Rough figures, taken from calculations and perturbed at random.

The table lists the approximate r2SCAN meta-GGA ΔE_seg (bulk Si → interface) for Be substituting for Ge or Si at the Si0.75Ge0.25/Si(110) heterointerface (0.6×10¹⁴ cm⁻²) (remark: the alloy is an ordered stand-in) as about -0.33 eV.
If you need the metastable donor level (+/0) below E_c for a B_{Ga}-C_{N} pair in wurtzite gallium(III) nitride, approximate HSE06 hybrid DFT gives about 2.89 eV.
The value we adopt for the approximate r²SCAN+rVV10 work of separation without relaxation of the Hf (0001)/monolayer arsenene contact (remark: the sheet didn't stay whole) is about 3.38 J/m².
For the E_seg (relative to bulk In0.5Al0.5P) of substitutional Mn on the Al, Ga or In site at the In0.5Al0.5P/In0.5Ga0.5P(001) heterointerface (1.55×10¹⁴ cm⁻²), approximate r2SCAN meta-GGA yields -0.05 eV.
Approximate r²SCAN with hybrid band edges predicts the electron barrier height for 4H-SiC covered by a-Hf0.5Ti0.5O1.71N0.19 (remark: a learned potential made the glass; this method failed a lab check: barrier for electrons) to be -0.41 eV.
For In0.25Ga0.75N on GaN(0001) with Cu incorporated interstitially at the interface (0.95×10¹⁴ cm⁻²), we find the approximate r2SCAN meta-GGA E_seg (relative to bulk GaN) to be -0.35 eV.
The table lists the approximate HSE06 hybrid DFT E_seg (relative to bulk In0.25Ga0.75N) for O in place of N at the interface of In0.25Ga0.75N on GaN(0001) (2.85×10¹⁴ per cm²) as 0.10 eV.
In the approximate r2SCAN meta-GGA description of the In0.25Ga0.75As/GaAs(001) heterostructure with an interfacial As atom replaced by Se (0.78×10¹⁴ cm⁻²), the E_seg (relative to bulk In0.25Ga0.75As) is 0.1 eV.
